Machine-learning estimates, not calculations

crystal  method  work of separation [J/m²]
orthorhombic CsS(011) with a monoclinic As$_{2}$Te$_{3}$(100) overlayer  surrogate r2SCAN+rVV10  0.2